| formula | symmetry | case | functional | activation barrier for hopping [eV] |
|---|---|---|---|---|
| Cd3MoN4 | Pmn21 | Cd migration by the interstitial mechanism, charge: 2, path: the easiest | ML-HSE06 on a learned potential's paths | 0.24 |
| Hf8Ba5 | R-3m | Hf migration by the vacancy mechanism, path: the easiest | ML-r²SCAN on a learned potential's paths | 1.10 |
| AcGaO3 | R-3c | Ac_i migration, ion charge: 3, path: the easiest | ML-r²SCAN on a learned potential's paths | 0.68 |
| TaCo | Pm-3m | Co migration by the interstitial mechanism, path: the easiest | ML-r²SCAN on a learned potential's paths | 0.65 |
| Cu2P8O21 | C2/m | Cu migration by the interstitial mechanism, charge: 1, path: the easiest | ML-r²SCAN on a learned potential's paths | 0.79 |
| Ca2Nb2O7 | Fd-3m | Ca migration by the vacancy mechanism, charge: 2, path: the easiest | ML-r²SCAN on a learned potential's paths | 1.88 |
| NbNiB | Cmcm | V_B migration, path: the easiest | ML-r²SCAN on a learned potential's paths | 1.55 |
| FeIn2Te4 | Pmn21 | V_In migration, ion charge: 2, path: the easiest | ML-r²SCAN+rVV10 on a learned potential's paths | 0.88 |
| Ba15Ca3LaRe3O30 | C2/m | V_Ba migration, ion charge: 2, path: the easiest | ML-r²SCAN on a learned potential's paths | 1.34 |
| Ba2GeO4 | P21/c | V_Ba migration, ion charge: 2, path: the easiest | ML-HSE06 on a learned potential's paths | 1.49 |
| TlH2PO4 | P-1 | H_i migration, ion charge: 2, path: the easiest | ML-r²SCAN on a learned potential's paths | 0.29 |
| Na2Ba2(O2)3 | P21/c | O migration by the vacancy mechanism, charge: -2, path: the easiest | ML-r²SCAN on a learned potential's paths | 0.93 |
| Pr3YO6 | R-3 | Pr_i migration, ion charge: 3, path: the easiest | ML-HSE06 on a learned potential's paths | 1.25 |
| Ta9Ti3CdB8 | Aea2 | Ti migration by the interstitial mechanism, path: the easiest | ML-r²SCAN on a learned potential's paths | 0.84 |
| Cu2TiO4 | C2/c | V_O migration, ion charge: -2, path: the easiest | ML-HSE06 on a learned potential's paths | 0.72 |
| Ba2SiO4 | Pnma | V_Ba migration, ion charge: 2, path: the easiest | ML-HSE06 on a learned potential's paths | 1.60 |
| HfGeO4 | P-1 | V_O migration, ion charge: -2, path: the easiest | ML-r²SCAN on a learned potential's paths | 0.85 |
| AgSb2F12 | P-1 | V_F migration, ion charge: -1, path: the easiest | ML-HSE06 on a learned potential's paths | 0.49 |
| Ti2GaC | P63/mmc | V_Ti migration, path: the easiest | ML-r²SCAN on a learned potential's paths | 3.31 |
| Ni2Be | I4/mcm | V_Ni migration, path: the easiest | ML-r²SCAN on a learned potential's paths | 1.14 |
| Cs3Tm11Te18 | C2/m | Te migration by the interstitial mechanism, path: the easiest | ML-HSE06 on a learned potential's paths | 0.67 |
| PtRu7O16 | Immm | O migration by the vacancy mechanism, path: the easiest | ML-r²SCAN on a learned potential's paths | 1.74 |
| LiMg5Cl11 | C2/m | V_Li migration, ion charge: 1, path: the easiest | ML-HSE06 on a learned potential's paths | 0.62 |
| KLiSn2Te3 | P63mc | Te_i migration, path: the easiest | ML-HSE06 on a learned potential's paths | 0.29 |
| Ca2La2Pd15 | R-3m | V_Pd migration, path: the easiest | ML-r²SCAN on a learned potential's paths | 1.14 |
| Hf6Zr3N | P63/mcm | V_Hf migration, path: the easiest | ML-r²SCAN on a learned potential's paths | 1.35 |
| AlNbO4 | Pbcn | V_Al migration, ion charge: 3, path: the easiest | ML-HSE06 on a learned potential's paths | 1.75 |
| LaBi2O6 | P-1 | La_i migration, ion charge: 2, path: the easiest | ML-HSE06 on a learned potential's paths | 1.55 |
| Ca6In2O | Fm-3m | V_O migration, path: the easiest | ML-r²SCAN on a learned potential's paths | 2.92 |
| In3Ga3S8 | Fd-3m | V_S migration, path: the easiest | ML-r²SCAN on a learned potential's paths | 0.98 |
| CsGaP2 | P-421m | Ga migration by the vacancy mechanism, charge: 2, path: the easiest | ML-r²SCAN on a learned potential's paths | 1.15 |
| wolframite-type NiWO4 | - | V_Ni migration, ion charge: 2, path: the easiest | ML-HSE06 on a learned potential's paths | 1.83 |